Estimates for ideal, clean interfaces

film of orthorhombic V3B4(001) on orthorhombic LaYO3(001) / ML-r2SCAN+rVV10 (remark: this method failed a lab check: work of separation) / work per unit area to separate the interface into two free surfaces: 2.22 J m⁻²
film of cubic ThRh3(110) on cubic TlBr(110) / ML-r2SCAN+rVV10 (remark: this method failed a lab check: work of separation) / work per unit area to separate the interface into two free surfaces: 1.83 J m⁻²
film of hexagonal MoTe2(0001) on cubic ZnAl2S4(111) / ML-r2SCAN+rVV10 / work per unit area to separate the interface into two free surfaces: 0.62 J m⁻²
film of cubic Bi2Ru2O7(110) on cubic TmTl(110) / ML-r2SCAN+rVV10 / work per unit area to separate the interface into two free surfaces: 3.73 J m⁻²
film of cubic Ni(100) on orthorhombic TiB(210) / ML-r2SCAN+rVV10 / work per unit area to separate the interface into two free surfaces: 4.86 J m⁻²
film of rhombohedral MoS2(0001) on tetragonal Sr3Ti2O7(001) / ML-r2SCAN+rVV10 / work per unit area to separate the interface into two free surfaces: 0.46 J m⁻²
film of hexagonal NbSe2(0001) on trigonal HfS2(0001) / ML-r2SCAN+rVV10 (remark: this method failed a lab check: work of separation) / work per unit area to separate the interface into two free surfaces: 0.32 J m⁻²
Pm-3m ScPt(110) on Cmcm Hf3AlN(001) / ML-r2SCAN+rVV10 / work per unit area to separate the interface into two free surfaces: 2.87 J m⁻²
film of orthorhombic YCrO3(100) on cubic CsAu(110) / ML-r2SCAN+rVV10 / work per unit area to separate the interface into two free surfaces: 0.92 J m⁻²
Fm-3m Th(110) on Pnma NiSi(111) / ML-r2SCAN+rVV10 / work per unit area to separate the interface into two free surfaces: 3.39 J m⁻²
film of rhombohedral MoS2(0001) on tetragonal SnO2(110) / ML-r2SCAN+rVV10 / work per unit area to separate the interface into two free surfaces: 0.38 J m⁻²
film of cubic SrTl(110) on tetragonal FePt(100) / ML-r2SCAN+rVV10 / work per unit area to separate the interface into two free surfaces: 2.57 J m⁻²
film of cubic Na3OCl(110) on orthorhombic RuSb2(110) / ML-r2SCAN+rVV10 / work per unit area to separate the interface into two free surfaces: 0.75 J m⁻²
Fm-3m Rb2TeCl6(110) on Cmc21 K2S3(100) / ML-r2SCAN+rVV10 / work per unit area to separate the interface into two free surfaces: 0.34 J m⁻²
film of tetragonal SrHCl(001) on tetragonal MgSb2O6(001) / ML-r2SCAN+rVV10 / work per unit area to separate the interface into two free surfaces: 0.62 J m⁻²
Fm-3m DyH2(110) on R-3c TeO3(01-12) / ML-r2SCAN+rVV10 (remark: this method failed a lab check: work of separation) / work per unit area to separate the interface into two free surfaces: 5.14 J m⁻²
film of orthorhombic TlI(001) on tetragonal InGaSb2(100) [zincblende (110)] / ML-r2SCAN+rVV10 / work per unit area to separate the interface into two free surfaces: 0.52 J m⁻²
film of cubic Na(110) on tetragonal TiGa3(112) / ML-r2SCAN+rVV10 / work per unit area to separate the interface into two free surfaces: 1.09 J m⁻²
P4/nmm LaOBr(001) on Fm-3m SrO(100) / ML-r2SCAN+rVV10 / work per unit area to separate the interface into two free surfaces: 0.28 J m⁻²
film of triclinic CaGe2O5(100) on trigonal Tm2O2S(0001) / ML-r2SCAN+rVV10 / work per unit area to separate the interface into two free surfaces: 1.03 J m⁻²
film of tetragonal Y2BiO2(103) on tetragonal MoB(001) / ML-r2SCAN+rVV10 / work per unit area to separate the interface into two free surfaces: 1.82 J m⁻²
film of cubic Cu2O(110) on orthorhombic RbO(011) / ML-r2SCAN+rVV10 / work per unit area to separate the interface into two free surfaces: 1.05 J m⁻²
film of tetragonal Y2BiO2(101) on tetragonal TiAl(001) / ML-r2SCAN+rVV10 / work per unit area to separate the interface into two free surfaces: 2.54 J m⁻²
film of cubic ThO2(110) on tetragonal LaOBr(001) / ML-r2SCAN+rVV10 / work per unit area to separate the interface into two free surfaces: 0.38 J m⁻²
film of orthorhombic CaAg(111) on hexagonal Cd(10-10) / ML-r2SCAN+rVV10 / work per unit area to separate the interface into two free surfaces: 1.57 J m⁻²
film of cubic TbHg(100) on hexagonal Ho(10-10) / ML-r2SCAN+rVV10 / work per unit area to separate the interface into two free surfaces: 2.53 J m⁻²
film of monoclinic MoO2(10-1) on rhombohedral NaHF2(11-20) / ML-r2SCAN+rVV10 (remark: this method failed a lab check: work of separation) / work per unit area to separate the interface into two free surfaces: 0.72 J m⁻²
P3121 AlPO4(0001) on P3121 GaPO4(0001) / ML-r2SCAN+rVV10 / work per unit area to separate the interface into two free surfaces: 3.77 J m⁻²
I-4 Cu2ZnSnS4(100) on R-3m NaLuS2(10-14) / ML-r2SCAN+rVV10 / work per unit area to separate the interface into two free surfaces: 0.41 J m⁻²
film of cubic TiTc(111) on cubic AlSb(111)B / ML-r2SCAN+rVV10 (remark: this method failed a lab check: work of separation) / work per unit area to separate the interface into two free surfaces: 3.83 J m⁻²
film of hexagonal Pd2Si(11-21) on cubic Pb(100) / ML-r2SCAN+rVV10 / work per unit area to separate the interface into two free surfaces: 1.54 J m⁻²
P6/mmm MgB2(10-11) on Pnma BaSi2O5(100) / ML-r2SCAN+rVV10 (remark: this method failed a lab check: work of separation) / work per unit area to separate the interface into two free surfaces: 0.39 J m⁻²